Within ML-r2SCAN+rVV10 with HSE06 band edges, Re(0001) in contact with antifluorite-structured Na₂O(111) is found to have a Schottky barrier to the conduction band of 2.60 eV.